# Output of a DFT surrogate for real and hypothetical materials (not simulated directly)

Compound, Symmetry, Functional, Result
tricalcium tungstate, "R-3, no. 148", ML-DFT (r2SCAN), αh 6
Mg6In9GaTe4Se6S9, "P-1, no. 2", ML-r2SCAN+rVV10, theoretical minimum κL 0.47 W/mK